compound; symmetry; functional; surface energy [J/m²]
SnGaSc(10-13) surface; P6_3/mmc; ML-r2SCAN; 0.7